{"compound": "Ba3Ag2Cd2P4", "space_group": "P-3m1", "method": "ML-r2SCAN+rVV10", "cohesive energy [eV/atom]": 3.55}